# Neural-network predictions (not calculations)

ML-r2SCAN run on (11-1) BaCo9Mg2Pt8 surface (space group P21) finished: surface energy γ = 1.42 J m⁻²
ML-G0W0 with spin-orbit coupling run on BaGa2S6Sn (space group P23) finished: predicted band gap Eg = 3.07 eV
ML-r2SCAN run on (010) As7Hf4O28V surface (space group C2/c), from the bulk band edges finished: E_vac − E_VBM = 8.72 eV
ML-r2SCAN+rVV10 with HSE06 band edges run on Os(0001) on Hf-ended SrHfO3(101) (orthorhombic perovskite structure) finished: n-type barrier height = 2.89 eV
ML-r2SCAN run on AgF6KTi (space group Fm-3m) finished: electron effective mass m* = 23.9 m₀
ML-r2SCAN run on Pb3Mo/SiO2 (remark: a learned potential made the glass) finished: unrelaxed W_sep = 0.06 J m⁻²
ML-r2SCAN+rVV10 run on glassy GeSbSeS (atomic ratio Ge:Sb:Se:S = 35:22:11:32) (remark: a learned potential made the glass) finished: formation energy E_f = -0.09 eV per atom
ML-r2SCAN+rVV10 run on Ba6Cl2I7La4N5 (space group P-1) finished: effective hole mass = 4.9 m₀
ML-r2SCAN+rVV10 run on (111) GaPt3Zn2 surface (space group Pmmm) finished: vacuum work function = 4.92 eV
an ML model of a dielectric-dependent hybrid + spin-orbit coupling run on interface of Sr0.5Pb0.5SnO3 with AgTaO3, pseudomorphic on SrZrO3(001) (remark: this method failed a lab check) finished: conduction band offset (AgTaO3 relative to Sr0.5Pb0.5SnO3) = 0.12 eV
ML-r2SCAN+U run on K3NaLi4Pu8O16 (space group R3) finished: effective hole mass = 21.3 m₀
ML-HSE06 run on BO4P (space group I-4), substitutional Cr impurity at the B site (remark: further charges may be stable) finished: donor level (+/0) above Ev = 2.62 eV